Source of all values: a machine-learned model estimating the named method's output, not calculations or measurements. Some random noise has been added.

Entry for the interface between Os(0001) and Ni2Si(210) containing S at 0.58 monolayer coverage (remark: not checked against measurements): ML-estimated r2SCAN work of separation after relaxation = 0.53 J/m².
In the ML-estimated HSE06 description of Ag on Ga's site next to Pt on In's site in CuAu-I ordered InGaAs2 (P-4m2, an ordered alloy), the E_bind (positive means attraction) for neutral defects is about 0.3 eV.
We consider the Ta interstitial trapped by a complex of one vacancy and two S on adjoining lattice sites in diamond cubic Si (Fd-3m), for which the ML-estimated HSE06 attachment energy (one extra neutral interstitial joining a neutral cluster, positive if bound) is 2.40 eV.
Going by ML-estimated HSE06, the binding energy (positive if they attract) (between neutral defects) for Zr at an interstitial site complexed with an Ag substitutional (Zr_i–Ag_Ge) in Ge should be 1.95 eV.
If ML-estimated HSE06 is used for In-site As neighboring O-site Sb (As<sub>In</sub>–Sb<sub>O</sub>) in bixbyite indium sesquioxide, the resulting binding energy (positive if they attract) (between neutral defects) is 1.2 eV.
The binding energy (positive if they attract) (between neutral defects) that ML-estimated HSE06 assigns to a complex of a substitutional tungsten impurity at the zinc site and a zinc-site vacancy in InGaZnO4 (P2/m, an ordered alloy) is 4.4 eV.
Note on TiN(001)/MgO(110) with 5.4 atoms/nm² of F between film and substrate (remark: not checked against measurements): relaxed work of separation (cost per unit area of detaching the film, with the impurity on the more favourable face) with ML-estimated r2SCAN is 1.2 J/m².
Within the ML-estimated r2SCAN approximation, the relaxed separation energy per unit area for the Cr(110)/tungsten carbide-structured TaN(10-10) stack with 1.1e15 atoms/cm² of O between the layers (remark: not checked against measurements) takes the value 0.33 J/m².
For reference, the ML-estimated HSE06 E_b (neutral pair from neutral constituents, isolated defects minus complex) for the complex formed by a Cr substitutional on Sn and a F substitutional on O in cassiterite (tin(IV) oxide) is 2.16 eV.
For the complex formed by vanadium in an interstitial position and an indium dopant on a germanium site in zinc-blende SiGe (ordered alloy structure), the ML-estimated HSE06 binding energy Eb (neutral pair from neutral constituents, > 0 is attractive) is about 1.6 eV.
